All results below come from a machine-learned surrogate that estimates what the named method would give; none is a calculation or measurement. Some random noise has been added.

At the surrogate HSE06 level, the binding energy (positive if they attract) (between neutral defects) for the (P(O) + Se(O)) complex in θ-alumina (C2/m, monoclinic) is about -0.23 eV.
With exchange and correlation described by surrogate HSE06, the binding energy (positive if they attract) (between neutral defects) for a defect pair of a substitutional boron impurity at the cerium site and palladium at an interstitial site in ceria (CeO₂) is 3.8 eV.
The binding energy of the complex (neutral defects, energy released on pairing) for interstitial Al next to interstitial Co in Si2N2O (Cmc21), according to surrogate HSE06, is 2.27 eV.
Surrogate HSE06 | the nearest-neighbour configuration of one Te atom in place of a host Se atom and substitutional Cl on the Se site in single-layer molybdenum diselenide (remark: all defects neutral) | pairwise binding energy | 0.7 eV
With exchange and correlation described by surrogate HSE06, the binding energy (positive if they attract) (between neutral defects) for a pair made of a ruthenium dopant on a cerium site and a germanium dopant on a cerium site in ceria (CeO₂) is 0.4 eV.
Evaluating the complex binding energy (positive means attraction) for neutral defects for a pair made of tantalum incorporated on the strontium sublattice and platinum in an interstitial position in tetragonal strontium titanate with surrogate HSE06 gives 2.2 eV.
Turning to the ($\mathrm{As_{Y}}$ + $\mathrm{C_{i}}$) complex in cubic yttrium(III) oxide, the surrogate HSE06 complex binding energy (positive = bound) for neutral defects amounts to about 4.3 eV.
Estimated complex binding energy (positive if bound) for neutral pair from neutral constituents for O on F's site next to Si on Ca's site in CaF2 (Fm-3m) (surrogate HSE06): about 7.6 eV.
This section concerns a hafnium interstitial defect neighboring a sodium interstitial defect (Hfᵢ–Naᵢ) in alpha-alumina (R-3c, No. 167), whose binding energy (positive if they attract) (between neutral defects) in surrogate HSE06 is 0.0 eV.
Applied to the 1NN complex of Bi substituting for Mo with H on the S sublattice in single-layer molybdenum disulfide, surrogate HSE06 gives the neutral complex binding energy as 1.8 eV.
Based on surrogate HSE06, the binding energy of the complex for neutral defects (isolated defects minus complex) for C on Se's site next to interstitial Sc in zinc-blende ZnSe (F-43m) is estimated at 4.3 eV.
At the surrogate HSE06 level, the binding energy (positive if they attract) (between neutral defects) for La replacing Zn paired with vanadium in an interstitial position in zinc-blende ZnS (#216) is about 0.7 eV.
Modelling a pair made of a tellurium-for-oxygen substitution and interstitial zirconium in bixbyite indium oxide (No. 206) with surrogate HSE06, one finds that the binding energy E_b (energy cost of separating the pair) for neutral defects is -0.65 eV.
Surrogate HSE06 predicts the association energy (> 0 is attractive) for neutral defects for C on O's site next to interstitial Zn in cubic Y2O3 (Ia-3) to be 5.55 eV.
In the surrogate HSE06 description of interstitial B next to interstitial Mo in zinc-blende GaSb (F-43m), the binding energy (positive if they attract) (between neutral defects) is 2.3 eV.
